a-Si0.49Y0.26Ca0.25O0.648N0.648; ML-r2SCAN (remark: a learned potential made the glass); static relative permittivity: 13.1
a-Al0.8Si0.15Hf0.05O1.105N0.33; ML-r2SCAN (remark: a learned potential made the glass); static relative permittivity: 9.2
amorphous Al63Si27Hf10 oxynitride with 49% N; ML-r2SCAN (remark: a learned potential made the glass); static relative permittivity: 10.2
amorphous 46Al2O3-54BaO (mol%); ML-r2SCAN (remark: a learned potential made the glass); static relative permittivity: 11.0
amorphous Fe74Hf14Y12 oxide; ML-r2SCAN (remark: a learned potential made the glass); static relative permittivity: 16.8
a-In9Hf9Se82; ML-r2SCAN (remark: a learned potential made the glass); static relative permittivity: 13.2
amorphous 63.2SnO2-19.7ZnO-13.5HfO2-3.6In2O3 (mol%); ML-r2SCAN (remark: a learned potential made the glass); static relative permittivity: 15.4
amorphous 92.3Y2O3-7.7MgO (mol%); ML-r2SCAN (remark: a learned potential made the glass); static relative permittivity: 18.0
amorphous 41.2Ta2O5-26.9La2O3-31.9TeO2 (mol%); ML-r2SCAN (remark: a learned potential made the glass); static relative permittivity: 19.5
amorphous Ti43Al41Zr10Si6 oxide; ML-r2SCAN (remark: a learned potential made the glass); static relative permittivity: 16.6
a-Zr42Si29N21O8 (mass density 2.638 g cm⁻³); ML-r2SCAN (remark: a learned potential made the glass); static relative permittivity: 19.0
amorphous 33.3Nb2O5-45.3TiO2-13.3WO3-8SiO2 (mol%); ML-r2SCAN (remark: a learned potential made the glass); static relative permittivity: 21.6
amorphous Si98Hf2 oxide; ML-r2SCAN (remark: a learned potential made the glass); static relative permittivity: 3.87
amorphous 73SiO2-12.4In2O3-14.6ZnO (mol%); ML-r2SCAN (remark: a learned potential made the glass); static relative permittivity: 6.78
amorphous 32.3In2O3-25.2Al2O3-42.5SnO2 (mol%); ML-r2SCAN (remark: a learned potential made the glass); static relative permittivity: 13.5
amorphous Ti56Co44 oxynitride with 11% N; ML-r2SCAN (remark: a learned potential made the glass); static relative permittivity: 24.7
a-Y0.61Si0.39O0.492N0.802; ML-r2SCAN (remark: a learned potential made the glass); static relative permittivity: 17.0
amorphous Sb74Al13Co13 oxide; ML-r2SCAN (remark: a learned potential made the glass); static relative permittivity: 13.4
amorphous 49HfO2-27ZrO2-24TiO2 (mol%); ML-r2SCAN (remark: a learned potential made the glass); static relative permittivity: 22.4
amorphous La32Al24Si23Na21 oxide; ML-r2SCAN (remark: a learned potential made the glass); static relative permittivity: 12.2
amorphous Ge42As18Se40; ML-r2SCAN (remark: a learned potential made the glass); static relative permittivity: 17.7
a-P15Se85; ML-r2SCAN (remark: a learned potential made the glass); static relative permittivity: 9.4
amorphous Ga57Mo43 alloy (mass density 2.563 g cm⁻³); ML-r2SCAN (remark: a learned potential made the glass); static relative permittivity: 18.1
amorphous In64Sn25Ga11 oxide; ML-r2SCAN (remark: a learned potential made the glass); static relative permittivity: 15.5
a-Si13Sb65S22; ML-r2SCAN (remark: a learned potential made the glass); static relative permittivity: 28.6
amorphous As35S37Se28; ML-r2SCAN (remark: a learned potential made the glass); static relative permittivity: 9.3
a-As22Ge19Sb11Se48; ML-r2SCAN (remark: a learned potential made the glass); static relative permittivity: 14.2
a-Si0.91Ca0.09O0.728N0.788; ML-r2SCAN (remark: a learned potential made the glass); static relative permittivity: 7.25
amorphous 29.7Ta2O5-43.8SiO2-14.1Y2O3-12.5Nb2O5 (mol%); ML-r2SCAN (remark: a learned potential made the glass); static relative permittivity: 13.4
a-TiBaLaOxNy (Ti:Ba:La = 86:9:5, O:N = 91:9); ML-r2SCAN (remark: a learned potential made the glass); static relative permittivity: 29.1
amorphous Sn52Ga32In16 oxide; ML-r2SCAN (remark: a learned potential made the glass); static relative permittivity: 14.1
amorphous Se90Zr10 oxide; ML-r2SCAN (remark: a learned potential made the glass); static relative permittivity: 10.5